Surrogate-model predictions

Task: estimate the ML-r2SCAN+rVV10 result for Fm-3m NiSi2(110) on P-3m1 Mg3Sb2(0001) (remark: this method failed a lab check: work of separation).
Answer: separation work 1.04 J m⁻²

Q: What does ML-r2SCAN+rVV10 give for hexagonal WC(10-10) on top of rock-salt LiF(100) (remark: this method failed a lab check: work of separation)?
A: The separation work is 0.26 J m⁻².

Task: estimate the ML-r2SCAN+rVV10 result for Tl(0001) on C-ended WC(0001) (tungsten carbide structure) (remark: this method has passed no lab check, and failed one on pairs that react).
Answer: ideal work of separation (W_sep) 2.02 J m⁻²

Task: estimate the ML-r2SCAN+rVV10 result for Imm2 Cu2GeTe3(101) on P-3m1 CaMg2N2(0001) (remark: this method failed a lab check: work of separation).
Answer: separation work 0.95 J m⁻²

Task: estimate the ML-r2SCAN+rVV10 result for hexagonal Hf5Si3(0001) on top of WC-type ZrTe(11-20).
Answer: separation work 2.82 J m⁻²

Task: estimate the ML-r2SCAN+rVV10 result for anatase-type TiO2(001) covered by Al3Sc(111) (remark: this method failed a lab check: a work of adhesion's change between two substrates).
Answer: ideal work of separation (W_sep) 1.57 J m⁻²

Task: estimate the ML-r2SCAN+rVV10 result for rhombohedral PdCoO2(01-12) on top of tetragonal Mo2B(101).
Answer: separation work 3.21 J m⁻²

Task: estimate the ML-r2SCAN+rVV10 result for R-3c Ga2O3(10-11) on P41212 TeO2(100).
Answer: separation work 0.74 J m⁻²

Q: What does ML-r2SCAN+rVV10 give for hexagonal Ru(10-11) on top of rhombohedral ScCl3(0001) (remark: this method failed a lab check: work of separation)?
A: The separation work is 0.4 J m⁻².

Q: What does ML-r2SCAN+rVV10 give for I4/mcm Hf2Si(101) on Pnma Ru4Si3(001)?
A: The separation work is 4.02 J m⁻².

Q: What does ML-r2SCAN+rVV10 give for δ-NbN(100) on top of perovskite GdScO3(100) (remark: this method failed a lab check: work of separation)?
A: The separation work is 2.2 J m⁻².

Q: What does ML-r2SCAN+rVV10 give for orthorhombic NiSi(011) on top of bcc V(110)?
A: The separation work is 4.3 J m⁻².

Task: estimate the ML-r2SCAN+rVV10 result for cubic NbC(100) on top of L12 Ni3Si(100).
Answer: separation work 3.6 J m⁻²

Task: estimate the ML-r2SCAN+rVV10 result for P42/mnm CrO2(100) on Pm-3m LaMg(100).
Answer: separation work 4.18 J m⁻²

Task: estimate the ML-r2SCAN+rVV10 result for tetragonal MnAl(001) on top of tetragonal ZrAl3(001).
Answer: separation work 4.02 J m⁻²

Q: What does ML-r2SCAN+rVV10 give for bcc Ta(111) on top of trigonal Ge2As2Te5(0001) (remark: this method failed a lab check: work of separation)?
A: The separation work is 3.21 J m⁻².